Q: What does ML-HSE06 give for the (0 1 0) MoGd<sub>2</sub>O<sub>6</sub> surface (P2<sub>1</sub>2<sub>1</sub>2<sub>1</sub>) (from the bulk band edges)?
A: The electron affinity χ is 3.58 eV.

Q: What does ML-r2SCAN+rVV10 give for the (1 0 1) InAl<sub>3</sub>Sc<sub>2</sub>Sb<sub>6</sub> surface (C2) (from the bulk band edges)?
A: The electron affinity χ is 3.85 eV.

Task: estimate the ML-r2SCAN result for the (11-22) GaAgSrF<sub>6</sub> surface (P3m1) (from the bulk band edges).
Answer: electron affinity χ 3.54 eV

Task: estimate the ML-HSE06 result for the (10-11) YInGa<sub>2</sub>O<sub>6</sub> surface (R-3) (from the bulk band edges).
Answer: electron affinity χ 3.03 eV

Task: estimate the ML-r2SCAN result for the (112) surface of ScTaO4 (I41/a) (from the bulk band edges).
Answer: electron affinity χ 3.36 eV

Q: What does ML-r2SCAN give for the (0 0 1) CuLa<sub>2</sub>KS<sub>4</sub> surface (Cmcm) (from the bulk band edges)?
A: The electron affinity χ is 3.57 eV.

Q: What does ML-r2SCAN give for the (2-10) surface of Ni9O2(PO4)4(OH)2 (P-1) (from the bulk band edges)?
A: The electron affinity χ is 3.36 eV.

Task: estimate the ML-r2SCAN result for the (0 1 0) AsVO<sub>5</sub> surface (P2<sub>1</sub>2<sub>1</sub>2<sub>1</sub>) (from the bulk band edges).
Answer: electron affinity χ 7.10 eV